BaNa<sub>4</sub>P<sub>2</sub>Sb (space group C2), T = 300 K by ML-r²SCAN -> isotopically pure lattice thermal conductivity 0.9 W/(m K)
NiO<sub>8</sub>Tc<sub>2</sub> (10-1) (space group C2/m), from the bulk band edges by ML-HSE -> ionisation energy 9.3 eV
As<sub>32</sub>Ba<sub>24</sub>CdCu<sub>7</sub>La<sub>8</sub> (space group P-1), Vac<sub>As</sub>[0] center, As-rich chemical potentials by ML-r2SCAN+rVV10 -> ΔE<sub>f</sub> 0.6 eV
InNb<sub>3</sub>O<sub>12</sub>TaY (space group Pnc2) by ML-r²SCAN -> clamped-ion dielectric permittivity ε(∞) 5.4
ML PtSe<sub>2</sub>/Ti(10-10) interface by ML-r2SCAN+rVV10 -> unrelaxed work of separation W<sub>sep</sub> 5.5 J/m^2
CaPN (space group P1), temperature: 300 by ML-r²SCAN -> isotopically pure average lattice thermal conductivity at 300 K (r2SCAN, BTE) 5 W/(m K)
Ca<sub>3</sub>MoN<sub>4</sub> (space group Pmn2<sub>1</sub>), N<sub>i</sub> center by ML-HSE (remark: further charges may be stable) -> ε(0/1+) − E<sub>v</sub> 1.0 eV
CoCuNi<sub>4</sub>Sr<sub>3</sub> (space group C2/m) by ML-r²SCAN -> bare plasma frequency ω<sub>pl</sub> 2.3 eV